compound, symmetry, functional, static dielectric constant
Ba14Sn3P12, "R3, No. 146", ML-r2SCAN and r2SCAN+rVV10, 21.4
Cu2VO3(AsO4), "Cm, No. 8", ML-r2SCAN and HSE06, 10.7
RuW4S3O18, "Pm, No. 6", ML-r2SCAN+U and HSE06, 11.7
SrAl2O4, P2/c, ML-r2SCAN+U and PBEsol+U, 9.7
ZrWSe2S2, "Pmc21, No. 26", ML-r2SCAN and r2SCAN+rVV10, 14.1
KLaP2S6, "P21/c, No. 14", ML-r2SCAN and r2SCAN+rVV10, 9.0
KLuCdTe3, Cmcm, ML-r2SCAN and r2SCAN+rVV10, 12.8
FeBAs2O6, "Pn-3, No. 201", "ML-r2SCAN+U, with HSE06's ε∞", 8.5
Na6As4O10·4H2O, P-1, ML-r²SCAN, 6.10
TlLuSe2, "R-3m, No. 166", ML-r²SCAN, 22.4
K2Cd2Te3, "C2/c, No. 15", ML-r2SCAN and r2SCAN+rVV10, 10.6
SrNiO(BO3), "P3, No. 143", ML-r2SCAN+U and HSE06, 10.5